Predictions of a model fitted to DFT (not first-principles results)

Crystal & Space group & Functional & Result \\
\hline
CuFeCr4Te4S4 & F-43m & ML-r2SCAN meta-GGA & width of the largest phonon bandgap 23 cm-1 \\
MgP$_2$ & I4$_1$/a & ML-DD-r2SCANH & excess of the smallest direct bandgap over the fundamental bandgap at the DD-r2SCANH level 0.04 eV \\